crystal; space group; functional; result
Sc5Cu2Al4; Pbam, #55; ML-DFT (r2SCAN); plasma frequency 2.80 eV
FeNi5Ru2Pt2Rh6; P-43m, #215; ML-r2SCAN, from the Fermi surface; average plasma frequency ωp 4.31 eV
Ta11Nb9Fe3Re3; Pm, #6; ML-DFT (r2SCAN); plasma frequency 3.59 eV
Na3PtIn; P-6m2, #187; ML-r2SCAN, from the Fermi surface; average plasma frequency ωp 4.90 eV
Mg6Sc7RhAu4; P3m1, #156; ML-DFT (r2SCAN); plasma frequency 2.55 eV
CaPtAu6; Imm2, #44; ML-DFT (r2SCAN); plasma frequency 4.95 eV
Y2W3; Imm2; ML-DFT (r2SCAN); plasma frequency 3.33 eV
ZrNiIrIn; F-43m; ML-DFT (r2SCAN); plasma frequency 1.81 eV
SrPt6P2; Pm, #6; ML-DFT (r2SCAN); plasma frequency 2.97 eV
La3Co4Zn7; C2/m, #12; ML-DFT (r2SCAN); plasma frequency 2.31 eV
Sr5ZnGa2; I4/mcm, #140; ML-DFT (r2SCAN); plasma frequency 1.97 eV
NpPuB4; P-6, #174; ML-DFT (r2SCAN); plasma frequency 1.43 eV
Ca2CuGa3; Cm, #8; ML-DFT (r2SCAN); plasma frequency 4.08 eV
Sc2FeIn; P4/mmm, #123; ML-DFT (r2SCAN); plasma frequency 4.24 eV
ThPGa2; C2/m, #12; ML-DFT (r2SCAN); plasma frequency 3.21 eV
Ca2Rh3Ge; R-3m, #166; ML-DFT (r2SCAN); plasma frequency 4.23 eV